These calculated values have been blurred a little, so none is exact

compound; system; functional; result
monoclinic HfO2; first-neighbour pair formed by a vacant O site and the O vacancy; approximate HSE06; +4/+3 thermodynamic level (from VBM) 3.52 eV
corundum (Al2O3); C_Al-Zn_Al complex; approximate HSE06; transition level above valence band (0/-1) 5.04 eV